Estimates for ideal, clean interfaces

| Crystal | Functional | Remark | Work of separation [J/m²] |
|---|---|---|---|
| film of Ca(001) on YVO$_4$(100) (zircon type) | ML-r²SCAN+rVV10 | this method failed a lab check: a work of adhesion's change between two substrates | 1.52 |
| HfN(100)/NdTe(100) | ML-r²SCAN+rVV10 | - | 1.17 |
| Ni(100)/Bi(01-12) | ML-r²SCAN+rVV10 | - | 2.38 |
| Pm-3m MgAg(110) on P4/mbm Nb3Si2(100) | ML-r²SCAN+rVV10 | - | 2.34 |
| KCl(110)/PbTe(110) | ML-r²SCAN+rVV10 | - | 0.53 |
| I4/m Ti5Se4(100) on Fm-3m Au(110) | ML-r²SCAN+rVV10 | - | 1.3 |
| NiSi$_2$(111)/GaAsO$_4$(0001) | ML-r²SCAN+rVV10 | this method failed a lab check: work of separation | 1.53 |
| Pnma NiGe(001) on R-3m GeSb2Te4(0001) | ML-r²SCAN+rVV10 | this method failed a lab check: work of separation | 0.65 |
| CoGa(111)/fcc Co(111) | ML-r²SCAN+rVV10 | - | 4.02 |
| tetragonal ZrO$_2$(001)/CaMoO$_4$(001) | ML-r²SCAN+rVV10 | - | 2.47 |
| Pt$_2$Ge(10-10)/Pt(110) | ML-r²SCAN+rVV10 | - | 3.88 |
| Ta$_2$AlC(0001)/CuInO$_2$(11-20) | ML-r²SCAN+rVV10 | this method failed a lab check: work of separation | 3.51 |
| YZn(100)/PtCoO$_2$(0001) | ML-r²SCAN+rVV10 | - | 6.1 |
| P-6m2 LiPd(10-10) on Cmcm AgCuS(010) | ML-r²SCAN+rVV10 | this method failed a lab check: work of separation | 2.13 |
| P63/mcm Ta5N6(0001) on Fd-3m LaRu2(111) | ML-r²SCAN+rVV10 | - | 3.94 |
| Sn(100)/CaHCl(001) | ML-r²SCAN+rVV10 | this method failed a lab check: work of separation | 0.23 |
| Cr$_3$C$_2$(001)/InGaAs$_2$(100) [zincblende (110)] | ML-r²SCAN+rVV10 | this method failed a lab check: work of separation | 2.49 |
| P4/mbm YB4(110) on Pm-3m NbIr3(100) | ML-r²SCAN+rVV10 | - | 4.4 |
| PtGe$_2$(010)/Pt(111) | ML-r²SCAN+rVV10 | - | 3.32 |
| NiSi(001)/CrB(021) | ML-r²SCAN+rVV10 | - | 4.44 |
| YPt$_3$(110)/cubic GeTe(100) | ML-r²SCAN+rVV10 | this method failed a lab check: work of separation | 2.64 |
| NbIr(101)/Ag$_2$ZnSnS$_4$(110) | ML-r²SCAN+rVV10 | this method failed a lab check: work of separation | 2.32 |
| film of Ca(111) on LaGaO$_3$(010) (orthorhombic perovskite type) | ML-r²SCAN+rVV10 | this method failed a lab check: a work of adhesion's change between two substrates | 3.34 |
| film of Ni(111) on Zr-terminated SrZrO$_3$(101) (orthorhombic perovskite type) | ML-r²SCAN+rVV10 | this method failed a lab check: a work of adhesion's change between two substrates | 1.6 |
| film of Cu(001) on ZrO$_2$(111) (baddeleyite structure) | ML-r²SCAN+rVV10 | this method failed a lab check: a work of adhesion's change between two substrates | 1.04 |
| YPt$_2$(111)/ThO$_2$(111) | ML-r²SCAN+rVV10 | this method failed a lab check: work of separation | 1.25 |
| Co$_2$MnSi(110)/Nb$_2$AlC(10-10) | ML-r²SCAN+rVV10 | - | 2.66 |
| Pm-3m ZrRu(111) on Pnma Sr2Si(100) | ML-r²SCAN+rVV10 | this method failed a lab check: work of separation | 2.38 |
| I4/mcm CuAl2(101) on Cmmm BiTi8O7(010) | ML-r²SCAN+rVV10 | - | 1.6 |
| RbHoSe$_2$(10-14)/RbLuO$_2$(10-14) | ML-r²SCAN+rVV10 | - | 0.68 |
| PrPt$_2$(100)/NaScO$_2$(0001) | ML-r²SCAN+rVV10 | this method failed a lab check: work of separation | 1.41 |
| film of In(101) on Si-terminated W$_5$Si$_3$(110) (W5Si3 type) | ML-r²SCAN+rVV10 | this method has passed no lab check, and failed one on pairs that react | 1.46 |